tetragonal Y$_{2}$Au$_{3}$Al$_{4}$Si (space group P$\bar{4}$m2)
functional: ML-r²SCAN
ε$_{2}$^inter(1 eV): 28

ScCrCu4 (space group F-43m)
functional: ML-r²SCAN
ε$_{2}$^inter(1 eV): 34

Zn2InAl8 (space group Amm2)
functional: ML-r²SCAN
ε$_{2}$^inter(1 eV): 46

MgIr4Ga3 (space group P4/mmm)
functional: ML-r²SCAN
ε$_{2}$^inter(1 eV): 15